Surrogate-model predictions

Ta on La's site next to a vacancy of O in hexagonal La2O3 was studied in ML-estimated HSE06 (remark: shallow levels aren't counted), where its thermodynamic -2/-3 level above the valence band equals 5.07 eV.
Within estimated HSE06, Zn on In's site next to interstitial C in zinc-blende InP (remark: shallow levels aren't counted) is found to have a transition level above valence band (+1/0) of 1 eV.
A single As atom replacing O immediately neighbouring the V_Si defect in quartz (SiO2) in P3221 was studied in ML-HSE06 (remark: shallow levels aren't counted), where its +1/0 level, VBM-referenced equals 3.3 eV.
Ga substituting for As and one Nb atom in place of a host Ga atom on neighbouring sites in zinc-blende GaAs was studied in surrogate HSE06 (remark: shallow levels aren't counted), where its (-1/-2) level measured from the valence band maximum equals 1.29 eV.